O₅PTa (P2₁/c), (100) slab by ML-r2SCAN → ionisation energy 8.97 eV